At the ML-r2SCAN+rVV10 level, monoclinic YNbO<sub>4</sub>(010) grown on rhombohedral KLaO<sub>2</sub>(10-14), fit 2 (remark: this method failed a lab check) shows a W<sub>sep</sub> of 0.91 J m⁻². According to ML-r2SCAN+rVV10, I4/mmm SrO2(001) on Pmc21 AlGaN2(100) [wurtzite (11-20)] (remark: this method failed a lab check) has a W<sub>sep</sub> of 1.09 J m⁻². According to ML-r2SCAN+rVV10, cubic Sc<sub>4</sub>C<sub>3</sub>(100) grown on hexagonal TlInS<sub>2</sub>(10-10) (remark: this method failed a lab check) has a W<sub>sep</sub> of 1.75 J m⁻². At the ML-r2SCAN+rVV10 level, trigonal Ta<sub>2</sub>C(0001) grown on orthorhombic Ni<sub>2</sub>Si(001) (remark: this method failed a lab check) shows a W<sub>sep</sub> of 5.02 J m⁻². According to ML-r2SCAN+rVV10, hexagonal Pm(0001) grown on rhombohedral CaPdF<sub>6</sub>(01-12) (remark: this method failed a lab check) has a W<sub>sep</sub> of 6.78 J m⁻². According to ML-r2SCAN+rVV10, I-42d CuAlTe2(110) on Pnnm OsP2(010) (remark: this method failed a lab check) has a W<sub>sep</sub> of 1.13 J m⁻². At the ML-r2SCAN+rVV10 level, cubic ZnSe(110) grown on cubic Y<sub>2</sub>Ti<sub>2</sub>O<sub>7</sub>(100) (remark: this method failed a lab check) shows a W<sub>sep</sub> of 0.72 J m⁻². According to ML-r2SCAN+rVV10, Fe2P-type Pd<sub>2</sub>Si(10-10) grown on sillenite-type Bi<sub>12</sub>GeO<sub>20</sub>(110) (remark: this method failed a lab check) has a W<sub>sep</sub> of 1.38 J m⁻².